Surrogate-model predictions

[ML-predicted DFT-HSE06] anatase O2Ti in I4_1/amd, complex formed by Sb replacing Ti and vanadium in an interstitial position: association energy for (Sb_Ti-vanadium_i)• formed from Sb_Ti• + vanadium_i× (energy cost of separating the pair) = 0.04 eV
[surrogate HSE06] CuAu-I ordered InGaAs2, 1NN complex of Zn substituting for Ga with one Al atom in place of a host Ga atom, an ordered alloy: neutral complex dissociation energy = -0.02 eV
[estimated HSE06] HfO2 in Pca21, Si occupying one Hf site as a nearest neighbour of Ca substituting for Hf: charge-conserving binding energy for Ca_Hf(-2) + Si_Hf(0) → Ca_Hf–Si_Hf(-2) = 0.58 eV
[ML-predicted HSE06] alpha-Al2O3 in R-3c, one Ca atom in place of a host Al atom with the Ga_O substitutional defect as its nearest neighbour: complex binding energy, Ca_Al(-1) + Ga_O(+5) → Ca_Al–Ga_O(+4) = 3.84 eV
[ML-estimated HSE06] α-quartz SiO2 in P3221, complex of C occupying one O site and the Sr-on-Si substitution at nearest-neighbour separation: complex binding energy for total charge 0 = 4.94 eV
[ML-estimated HSE06] zinc-blende ZnS, interstitial cobalt next to interstitial lithium: neutral complex dissociation energy = 1.14 eV
[ML-predicted HSE06] HfZrO4 in Pc, C at an O site next to an extra, interstitial Na atom, an ordered alloy: complex binding energy, C_O(-2) + Na_i(-1) → C_O–Na_i(-3) = 0.16 eV
[surrogate HSE06] SiGe, ordered as zinc blende (the real alloy is random), Bi_Ge-Li_i pair: neutral binding energy = 0.16 eV
[surrogate HSE06] silicon, Ge on Si's site next to H on Si's site: neutral-state association energy = 0.2 eV
[estimated HSE06] wurtzite GaN, first-neighbour pair formed by I occupying one N site and one La atom in place of a host Ga atom: neutral complex dissociation energy = 0.34 eV
[ML-predicted HSE06] 4H-SiC, nearest-neighbour pair of Zn substituting for C and B at a site normally held by C: fixed-charge binding energy for B_C(0) + Zn_C(+1) → B_C–Zn_C(+1) = 1.36 eV
[surrogate HSE06] β-Si3N4 in P63/m, Ge in place of one Si atom next to a Sn_Si substitution: complex binding energy, Ge_Si(0) + Sn_Si(-2) → Ge_Si–Sn_Si(-2) = 0.07 eV